| crystal | method | remark | electron Schottky barrier [eV] |
|---|---|---|---|
| ScSe contact to AlGaAs$_2$(110) | ML-r²SCAN with HSE06 band edges | this method failed a lab check | 1.0 |
| Hf$_5$Si$_3$ contact to Si(111) | ML-r²SCAN with HSE06 band edges | this method failed a lab check | 0.4 |